{"formula": "Rb2SrCdBi2", "sg": "Ibam", "xc": "ML-r2SCAN+rVV10 shifted to the HSE06 gap", "estimated absorption onset relative to the band gap [eV]": 0.214}
{"formula": "WO2Br2 (tungsten dioxydibromide)", "sg": "P-3", "xc": "ML-r2SCAN+rVV10 shifted to the HSE06 gap", "estimated absorption onset relative to the band gap [eV]": 0.355}
{"formula": "Sr5CaSe6", "sg": "C2/m", "xc": "ML-r2SCAN+rVV10 shifted to the HSE06 gap", "estimated absorption onset relative to the band gap [eV]": 0.630}
{"formula": "FrGa2TcF14", "sg": "P4/nmm", "xc": "ML-r2SCAN shifted to the HSE06 gap", "estimated absorption onset relative to the band gap [eV]": 0.169}